Neural-network predictions for real and hypothetical materials.

Q: What does ML-r2SCAN+rVV10 with HSE06 band edges give for monolayer InSe on ZrN(100) (remark: this method failed a lab check)?
A: The electron barrier is 0.26 eV.

Q: What does ML-r2SCAN+rVV10 with HSE06 band edges give for 1L-MoTe2 contacted by VN(100) (remark: this method failed a lab check)?
A: The electron barrier is 0.30 eV.

Task: estimate the ML-r2SCAN+rVV10 with HSE06 band edges result for 1L-ZrS3 contacted by PdBi2 (remark: this method failed a lab check).
Answer: electron barrier 0.06 eV

Q: What does ML-r2SCAN+rVV10 with HSE06 band edges give for 1L-Sb2Te3 contacted by Td-WTe2 (remark: this method failed a lab check)?
A: The electron barrier is 0.29 eV.

Q: What does ML-r2SCAN+rVV10 with HSE06 band edges give for monolayer PtSe2 on IrTe2 (remark: this method failed a lab check)?
A: The electron barrier is 0.81 eV.

Task: estimate the ML-r2SCAN+rVV10 with HSE06 band edges result for 1L-InSe contacted by NiTe2 (remark: this method failed a lab check).
Answer: electron barrier 0.55 eV

Q: What does ML-r2SCAN+rVV10 with HSE06 band edges give for monolayer WSe2 on CuZn(110) (remark: this method failed a lab check)?
A: The electron barrier is 0.66 eV.

Q: What does ML-r2SCAN+rVV10 with HSE06 band edges give for 1L-GeS contacted by HfSiS (remark: this method failed a lab check)?
A: The electron barrier is 1.54 eV.

Task: estimate the ML-r2SCAN+rVV10 with HSE06 band edges result for 1L-BiOI contacted by TaN(110) (remark: this method failed a lab check).
Answer: electron barrier -0.67 eV

Q: What does ML-r2SCAN+rVV10 with HSE06 band edges give for 1L-GaS contacted by Al(110) (remark: this method failed a lab check)?
A: The electron barrier is 0.48 eV.

Q: What does ML-r2SCAN+rVV10 with HSE06 band edges give for monolayer phosphorene on NbS2 (remark: this method failed a lab check)?
A: The electron barrier is 1.34 eV.

Q: What does ML-r2SCAN+rVV10 with HSE06 band edges give for 1L-SnS contacted by Mo(110) (remark: this method failed a lab check)?
A: The electron barrier is 0.88 eV.